Estimated by a model fitted to DFT

P6/mmm NbB2 (10-11) deposited on Pnma ScAlO3 (001)
functional: surrogate r2SCAN+rVV10
remark: this method failed a lab check: work of separation
W_sep: 1.45 J/m²

Pm-3m NbIr3 (111) deposited on P6222 NbSi2 (0001)
functional: surrogate r2SCAN+rVV10
W_sep: 5.2 J/m²

film of TiAl (101) on 4H-structured SiC (11−20)
functional: surrogate r2SCAN+rVV10
remark: this method failed its lab check
W_sep: 3.57 J/m²

Fm-3m Au (110) deposited on Immm Nb3B4 (001)
functional: surrogate r2SCAN+rVV10
W_sep: 3.53 J/m²

I4/mmm TaNi2 (001) deposited on Pm-3m TmTl (110)
functional: surrogate r2SCAN+rVV10
W_sep: 3.29 J/m²

film of Ga (010) on IrO2 (110)
functional: surrogate r2SCAN+rVV10
remark: this method has passed no lab check, and failed one on pairs that react
W_sep: 2.61 J/m²

Cmcm HfSi2(010) on P42/mmc PtS(110)
functional: surrogate r2SCAN+rVV10
remark: this method failed a lab check: work of separation
W_sep: 3.43 J/m²

P21 Te2O5 (001) deposited on P-31m SrSb2O6 (11-20)
functional: surrogate r2SCAN+rVV10
W_sep: 1.51 J/m²

Cmcm TaB (001) deposited on P63/mmc Tc (10-10)
functional: surrogate r2SCAN+rVV10
W_sep: 6.06 J/m²

R-3m NaYS2 (10-14) deposited on Pbca HfO2 (010)
functional: surrogate r2SCAN+rVV10
W_sep: 0.99 J/m²

I4/mmm ZrH2(101) on P21/c Ba2Bi2O5(100)
functional: surrogate r2SCAN+rVV10
remark: this method failed a lab check: work of separation
W_sep: 1.04 J/m²

I-42d CuGaSe2 (110) deposited on Pnma YScO3 (001)
functional: surrogate r2SCAN+rVV10
W_sep: 1.27 J/m²

P63/mcm Hf5Ge3 (10-10) deposited on F-43m GaAs (110)
functional: surrogate r2SCAN+rVV10
remark: this method failed a lab check: work of separation
W_sep: 2.41 J/m²

Im-3m W (110) deposited on Pm-3m LaSn3 (110)
functional: surrogate r2SCAN+rVV10
W_sep: 2.8 J/m²

P63/mcm Y5Si3 (10-10) deposited on R-3m PdCoO2 (01-12)
functional: surrogate r2SCAN+rVV10
W_sep: 3.33 J/m²

P-3m1 Ge2As2Te5 (0001) deposited on Fm-3m LiI (111)
functional: surrogate r2SCAN+rVV10
W_sep: 0.31 J/m²